Estimated by a model fitted to DFT

{"compound": "monoclinic HfO2", "system": "complex of the O interstitial and a single Li interstitial at nearest-neighbour separation", "method": "ML-predicted HSE06", "remark": "shallow levels aren't counted", "location of ε(+1/-1) above the valence band edge [eV]": 2.12}